ML estimates for known or invented materials.

- double perovskite Ca$_{2}$ScSbO$_{6}$: ML-HSE estimated bandgap 5.84 eV
- Ca$_{6}$Zn$_{2}$Ni$_{5}$F$_{26}$ in P4$_{2}$/mnm, tetragonal: ML-HSE estimated bandgap 6.50 eV
- MgCu$_{2}$Te$_{2}$S in P2$_{1}$, monoclinic: ML-HSE estimated bandgap 0.00 eV
- V$_{6}$O$_{11}$ in Cmcm, orthorhombic: ML-HSE estimated bandgap 1.06 eV
- C13H9Cl2N5OS2 in P-1: ML-HSE estimated bandgap 3.20 eV
- Mg$_{3}$Mo$_{7}$O$_{24}$ in Pc, monoclinic: ML-HSE estimated bandgap 4.03 eV
- MgMnS$_{3}$ in P6$_{3}$/mmc, hexagonal: ML-GW (G0W0@r2SCAN) estimated bandgap 1.01 eV
- La2YIn3Cu3 in C2/m: ML-HSE estimated bandgap 0.00 eV
- LuFe$_{15}$O$_{24}$ in Pm, monoclinic: ML-HSE estimated bandgap 2.84 eV
- GeAu in P6$_{3}$mc, hexagonal: ML-HSE estimated bandgap 0.00 eV
- C12H8Y3NO2Se in P-1: ML-HSE estimated bandgap 2.99 eV
- ScCu6ReO7 in P63/mmc: ML-HSE estimated bandgap 1.63 eV
- SrCrThN$_{4}$ in P2$_{1}$/m, monoclinic: ML-DD-r2SCANH with spin-orbit coupling estimated bandgap 2.94 eV
- Sr6N3Br2F in P-3m1: ML-HSE estimated bandgap 2.81 eV
- CsUBiS3 in Cmcm: ML-HSE estimated bandgap 1.33 eV
- La$_{2}$SiO$_{4}$(SnO$_{3}$) in P-1, triclinic: ML-GW (G0W0@r2SCAN) estimated bandgap 6.01 eV
- Na$_{2}$MoTe$_{4}$O$_{12}$ in C2/c, monoclinic: ML-HSE estimated bandgap 3.83 eV
- Tl5Gd3O12 in R-3: ML-HSE estimated bandgap 1.55 eV
- FrBS$_{2}$ in C2/c, monoclinic: ML-HSE estimated bandgap 3.91 eV
- PbMgSi$_{2}$O$_{6}$ in C2/c, monoclinic: ML-HSE estimated bandgap 5.17 eV
- K$_{3}$AsSe$_{2}$S$_{2}$ in Pnma, orthorhombic: ML-HSE estimated bandgap 2.68 eV
- PbSbS$_{2}$Br in C2/m, monoclinic: ML-HSE estimated bandgap 1.84 eV
- Cs$_{5}$Li$_{2}$PuZnCl$_{13}$ in Pmm2, orthorhombic: ML-HSE estimated bandgap 2.41 eV
- CaHg$_{2}$I$_{6}$ in I2$_{1}$3, cubic: ML-HSE estimated bandgap 2.92 eV